Surrogate-model predictions for possibly hypothetical materials

Calculations on a Ti3Ag/a-HfSiO4 gate stack with ML-r²SCAN (remark: a learned potential made the glass; this method failed a lab check) yield an effective workfunction Φ_eff of 3.94 eV.